Surrogate-model predictions for real and hypothetical materials.

an ML model of the study of a defect (r2SCAN, against HSE06's band edges) run on Ga3AlP4 (gallium aluminum phosphide) (P-43m, no. 215), Co-for-Ga substitution (remark: further charges may be stable) finished: defect formation energy E_f (E_F at midgap, most favorable chemical potentials) = 1.23 eV
ML-r2SCAN+rVV10 with HSE06 band edges run on Li2FeSiS4 (Pmn21, no. 31), antisite S on the Li sublattice, at the chemical potential limit most favorable to the defect (remark: further charges may be stable) finished: midgap formation energy = 1.67 eV
ML-r2SCAN+rVV10 with HSE06 band edges run on AgIrS2 (silver iridium sulfide) (P2/c, no. 13), antisite Ag on the Ir sublattice, at the chemical potential limit most favorable to the defect (remark: further charges may be stable) finished: midgap formation energy = 1.67 eV
ML-r2SCAN with HSE06 band edges run on Hf2Ni2GaBi intermetallic (I-42d, no. 122), vacant Ga site, at the chemical potential limit most favorable to the defect (remark: further charges may be stable) finished: midgap formation energy = 3.71 eV
ML-r2SCAN with HSE06 band edges run on Zn3BeSe4 (zinc beryllium selenide) (I-42m, no. 121), antisite Se on the Zn sublattice, at the chemical potential limit most favorable to the defect (remark: further charges may be stable) finished: midgap formation energy = 1.88 eV
an ML model of the study of a defect (r2SCAN, against HSE06's band edges) run on Ca4La6Mg2O15 (calcium lanthanum magnesium oxide) (Cmce, no. 64), H interstitial defect (remark: further charges may be stable) finished: defect formation energy E_f (E_F at midgap, most favorable chemical potentials) = 0.56 eV
ML-r2SCAN with HSE06 band edges run on Ag2HgSiSe2S2 (Fmm2, no. 42), vacant S site, at the chemical potential limit most favorable to the defect (remark: further charges may be stable) finished: midgap formation energy = 1.11 eV
ML-r2SCAN with HSE06 band edges run on Ca2Ge3O8 (C2/m), F on O's site, in the growth that favours it most (remark: further charges may be stable) finished: midgap formation energy = 0.13 eV
ML-r2SCAN with HSE06 band edges run on PrInO3 (Pnma), Mg on In's site, in the growth that favours it most (remark: further charges may be stable) finished: midgap formation energy = -0.01 eV
ML-r2SCAN with HSE06 band edges run on AcInO3 (actinium indium oxide) (Pnma, no. 62), Cl-for-O substitution, at the chemical potential limit most favorable to the defect (remark: further charges may be stable) finished: midgap formation energy = 1.69 eV
ML-r2SCAN with HSE06 band edges run on BaMgSbF (P4/nmm), F vacancy, in the growth that favours it most (remark: further charges may be stable) finished: midgap formation energy = 0.17 eV
ML-r2SCAN+rVV10 with HSE06 band edges run on Y12Si5S28 (P3, no. 143), vacant S site, at the chemical potential limit most favorable to the defect (remark: further charges may be stable) finished: midgap formation energy = 1.06 eV